Estimated by a model fitted to DFT

formula	functional	remark	work of separation W_sep [J/m2]
Fe₂B(101) (I4/mcm) covered by BaMoO₃(100) (Pm3̄m)	ML-estimated r2SCAN+rVV10	-	2.67
NiSi(001) (Pnma) covered by Mn₂Au(001) (I4/mmm)	ML-estimated r2SCAN+rVV10	-	3.62
HfW₂(110) (Fd3̄m) covered by YSi(001) (Cmcm)	ML-estimated r2SCAN+rVV10	-	3.29
Aea2 Si2CN4(100) on I-42d CdSnAs2(110)	ML-estimated r2SCAN+rVV10	-	0.8
Mo-terminated Mo₃Si(001) covered by Pd(001)	ML-estimated r2SCAN+rVV10	this method has passed no lab check, and failed one on pairs that react	4.42
TiTc(100) (Pm3̄m) covered by HoMg(110) (Pm3̄m)	ML-estimated r2SCAN+rVV10	-	3.59
Rb₂S(111) (Fm3̄m) covered by LaMg(111) (Pm3̄m)	ML-estimated r2SCAN+rVV10	this method failed a lab check: work of separation	0.82
Pm-3m YMg(100) on Pm-3m ScPt3(100)	ML-estimated r2SCAN+rVV10	-	4.47
Ta₂Ni(110) (I4/mcm) covered by Zr(0001) (P6₃/mmc)	ML-estimated r2SCAN+rVV10	-	4.55
HfN(100) (Fm3̄m) covered by ScSb(100) (Fm3̄m)	ML-estimated r2SCAN+rVV10	-	1.37
P63/mmc Ti3AlC2(0001) on Fm-3m SrO(100)	ML-estimated r2SCAN+rVV10	this method failed a lab check: work of separation	0.87
Cu₂HgGeS₄(001) (I4̄2m) covered by Fe₄N(110) (Pm3̄m)	ML-estimated r2SCAN+rVV10	this method failed a lab check: work of separation	2
KH(100) (Fm3̄m) covered by NaCl(100) (Fm3̄m)	ML-estimated r2SCAN+rVV10	-	0.39
NaBr(100) (Fm3̄m) covered by Na(111) (Im3̄m)	ML-estimated r2SCAN+rVV10	this method failed a lab check: work of separation	0.21
NaI(100) (Fm3̄m) covered by HoRh(100) (Pm3̄m)	ML-estimated r2SCAN+rVV10	this method failed a lab check: work of separation	0.7
Zr₃Te(110) (I4̄) covered by Ni(111) (Fm3̄m)	ML-estimated r2SCAN+rVV10	-	4.32